# Approximate values from a learned model for known or invented materials (not first-principles results)

ML-r2SCAN run on alpha-Ta, dilute-limit W incorporation finished: heat of solution ΔH_sol from the pure element = -0.17 eV